# Learned estimates of DFT results for possibly hypothetical materials

At the ML-r2SCAN+rVV10 level, Ba5Sb3F [P41] (at 300 K) shows a lattice thermal conductivity κ_l in the absence of isotopic disorder of 0.60 W/(m·K).
According to ML-r2SCAN+U, BaCrF5 [P2_12_12_1, #19] (at 300 K) has a lattice thermal conductivity κ_l in the absence of isotopic disorder of 1.27 W/(m·K).
At the ML-r2SCAN+rVV10 level, Pb3Sb2S6 [C2/m, #12] (at 300 K) shows a lattice thermal conductivity κ_l in the absence of isotopic disorder of 0.87 W/(m·K).
According to ML-r2SCAN, Zn2SnS4 [I-42m, #121] has a r2SCAN-BTE orientationally averaged lattice thermal conductivity at room temperature in the isotopically pure limit of 10.6 W/(m·K).